Re/AlGaN2(000-1) contact by ML-r²SCAN with HSE06 band edges (remark: this method failed a lab check) => electron barrier 1.66 eV
YRh2 on GaP(001) by ML-r²SCAN with HSE06 band edges (remark: this method failed a lab check) => electron barrier 0.97 eV
Hf2Ni/Ge(110) contact by ML-r²SCAN with HSE06 band edges (remark: this method failed a lab check) => electron barrier 0.51 eV
Nb3Sn/AlGaAs2(001) contact by ML-r²SCAN with HSE06 band edges (remark: this method failed a lab check) => electron barrier 0.87 eV